These calculated values have been blurred a little, so none is exact

1. α-Al2O3, C on O's site next to a vacancy of O: approximate HSE06 binding energy for all-neutral constituents 2.2 eV
2. silicon, Sb_Si-Si_i complex: approximate HSE06 (remark: Sb_Si–Si_i(+1) is lower with its parts further apart) binding energy (positive if they attract) (Sb_Si(+1) + Si_i(0) → Sb_Si–Si_i(+1)) -0.01 eV
3. HfO2 (Pca21), nearest-neighbour configuration of the Sc_Hf substitutional defect and the Ta_Hf substitutional defect: approximate HSE06 (remark: some electrons of Sc_Hf–Ta_Hf(-5) may be the host's own; Sc_Hf–Ta_Hf(-5) may not be converged; some electrons of Ta_Hf(-4) may be the host's own) energy lowering upon pairing, Sc_Hf(-1) + Ta_Hf(-4) → Sc_Hf–Ta_Hf(-5) -1.04 eV
4. 4H-SiC (P63mc), B_C-O_i complex: approximate HSE06 energy gain upon B_C(-1) + O_i(0) → B_C–O_i(-1) 0.41 eV
5. zircon-type ZrSiO4, vacancy left by a missing O atom next to Al occupying one Si site: approximate HSE06 energy lowering upon pairing, Al_Si(-1) + v_O(-1) → Al_Si–v_O(-2) -0.47 eV
6. SiGe, ordered as zinc blende (the real alloy is random), first-neighbour pair formed by a single Ge vacancy and B at a site normally held by Ge: approximate HSE06 (remark: B_Ge–v_Ge(-2) can rearrange into a lower defect; v_Ge(-1) can rearrange into a lower defect) binding energy (positive if they attract) (B_Ge(-1) + v_Ge(-1) → B_Ge–v_Ge(-2)) -0.23 eV
7. bixbyite Y2O3, nitrogen on the oxygen site next to a hydrogen atom at an interstitial site: approximate HSE06 pair binding energy for a Fermi level at mid-gap 1.87 eV
8. 2H-WS2 (P63/mmc), complex of Cl substituting for S and the N-on-S substitution at nearest-neighbour separation: approximate HSE06 binding energy (positive if they attract) (between neutral defects) 1.82 eV
9. 3C-GaP, Zn_Ga-Zn_Ga pair: approximate HSE06 binding energy evaluated at the valence band's top 0.24 eV
10. Hf0.5Zr0.5O2 in hafnia's polar orthorhombic form, with Hf and Zr in alternate (001) planes, nearest-neighbour pair of the Sr-on-Hf substitution and the Sr-on-Hf substitution: approximate HSE06 binding energy of the complex formed via Sr_Hf(-2) + Sr_Hf(0) → Sr_Hf–Sr_Hf(-2) 0.12 eV
11. fluorite CaF2, vacancy on the Ca sublattice immediately neighbouring the La_Ca substitutional defect: approximate HSE06 binding energy of the complex formed via La_Ca(+1) + v_Ca(-1) → La_Ca–v_Ca(0) 0.81 eV
12. cubic diamond (C), Be atom occupying a C site next to O replacing a C atom: approximate HSE06 binding energy (positive if they attract) (Be_C(0) + O_C(+1) → Be_C–O_C(+1)) 4.57 eV